Machine-learning estimates, not calculations

Formula; Functional; Ideal work of separation (W_sep) [J m⁻²]
Ca₂Ge (100) on a Na₂PtO₂ (001) substrate; ML-predicted r2SCAN+rVV10; 1.3